# Surrogate-model predictions for materials that may not exist

Task: estimate the ML-HSE06 + SOC result for the Hg<sub>0.0625</sub>Zn<sub>0.9375</sub>S<sub>0.1875</sub>Se<sub>0.8125</sub>/In<sub>0.25</sub>Al<sub>0.625</sub>Ga<sub>0.125</sub>P heterojunction on GaAs(110) (remark: this method failed a lab check).
Answer: hole barrier from the first layer into the second -0.2 eV

Q: What does ML-HSE06 + SOC give for the In<sub>0.8125</sub>Al<sub>0.1875</sub>As<sub>0.9375</sub>Sb<sub>0.0625</sub>/Al<sub>0.0625</sub>Ga<sub>0.9375</sub>As<sub>0.5625</sub>Sb<sub>0.4375</sub> heterojunction on MgSe<sub>0.1875</sub>Te<sub>0.8125</sub>(110) (remark: this method failed a lab check)?
A: The hole barrier from the first layer into the second is -0.4 eV.

Q: What does ML-HSE06 + SOC give for In0.125Al0.375Ga0.5N/In0.125Al0.5625Ga0.3125N on Al0.5625Ga0.4375N(0001) (remark: this method failed a lab check)?
A: The hole barrier from the first layer into the second is 0.1 eV.

Q: What does ML-HSE06 + SOC give for the In<sub>x</sub>Ga<sub>1−x</sub>As (x = 0.125)/In<sub>0.0625</sub>Al<sub>0.9375</sub>As<sub>0.75</sub>P<sub>0.25</sub> heterojunction on GaAs(001) (remark: this method failed a lab check)?
A: The hole barrier from the first layer into the second is 0.7 eV.

Q: What does ML-HSE06 + SOC give for the In<sub>x</sub>Ga<sub>1−x</sub>As (x = 0.5625)/GaAs<sub>1−x</sub>Sb<sub>x</sub> (x = 0.6875) heterojunction on In<sub>0.125</sub>Al<sub>0.8125</sub>Ga<sub>0.0625</sub>As<sub>0.5</sub>Sb<sub>0.5</sub>(001) (remark: this method failed a lab check)?
A: The hole barrier from the first layer into the second is -0.4 eV.

Q: What does ML-HSE06 + SOC give for the In<sub>0.1875</sub>Al<sub>0.3125</sub>Ga<sub>0.5</sub>P/Al<sub>0.8125</sub>Ga<sub>0.1875</sub>As<sub>0.25</sub>P<sub>0.75</sub> heterojunction on GaAs(001) (remark: this method failed a lab check)?
A: The hole barrier from the first layer into the second is 0.1 eV.

Task: estimate the ML-HSE06 + SOC result for the In<sub>x</sub>Al<sub>1−x</sub>As (x = 0.875)/ZnTe heterojunction on GaSb(001) (remark: this method failed a lab check).
Answer: hole barrier from the first layer into the second 0.1 eV

Task: estimate the ML-HSE06 + SOC result for In0.875Ga0.125As/Al0.5Ga0.5Sb on Al0.8125Ga0.1875Sb(001) (remark: this method failed a lab check).
Answer: hole barrier from the first layer into the second -0.3 eV

Task: estimate the ML-HSE06 + SOC result for In0.75Ga0.25As0.4375P0.5625/In0.125Ga0.875As on In0.75Al0.25As(001) (remark: this method failed a lab check).
Answer: hole barrier from the first layer into the second -0.3 eV

Task: estimate the ML-HSE06 + SOC result for the In<sub>0.5</sub>Ga<sub>0.5</sub>As<sub>0.3125</sub>P<sub>0.6875</sub>/GaAs<sub>1−x</sub>Sb<sub>x</sub> (x = 0.0625) heterojunction on InP(001) (remark: this method failed a lab check).
Answer: hole barrier from the first layer into the second -0.4 eV

Q: What does ML-HSE06 + SOC give for GaAs0.6875P0.3125/Ge on GaAs(001) (remark: this method failed a lab check)?
A: The hole barrier from the first layer into the second is -0.7 eV.

Task: estimate the ML-HSE06 + SOC result for the Hg<sub>x</sub>Zn<sub>1−x</sub>Te (x = 0.625)/Zn<sub>x</sub>Cd<sub>1−x</sub>Se (x = 0.0625) heterojunction on CdTe(001) (remark: this method failed a lab check).
Answer: hole barrier from the first layer into the second 0.7 eV

Task: estimate the ML-HSE06 + SOC result for the ZnSe<sub>1−x</sub>Te<sub>x</sub> (x = 0.375)/Hg<sub>x</sub>Mg<sub>1−x</sub>Se (x = 0.4375) heterojunction on ZnTe(110) (remark: this method failed a lab check).
Answer: hole barrier from the first layer into the second 0.6 eV

Task: estimate the ML-HSE06 + SOC result for Si0.59375Ge0.40625/Si0.96875Sn0.03125 on Si0.84Ge0.16(001) (remark: this method failed a lab check).
Answer: hole barrier from the first layer into the second 0.3 eV

Task: estimate the ML-HSE06 + SOC result for Al0.125Ga0.875As/AlAs0.9375Sb0.0625 on Ge(110) (remark: this method failed a lab check).
Answer: hole barrier from the first layer into the second 0.3 eV

Task: estimate the ML-HSE06 + SOC result for the In<sub>0.3125</sub>Ga<sub>0.6875</sub>As<sub>0.1875</sub>Sb<sub>0.8125</sub>/Cd<sub>0.6875</sub>Mg<sub>0.3125</sub>Se<sub>0.875</sub>Te<sub>0.125</sub> heterojunction on Al<sub>0.5625</sub>Ga<sub>0.4375</sub>Sb(001) (remark: this method failed a lab check).
Answer: hole barrier from the first layer into the second 1.4 eV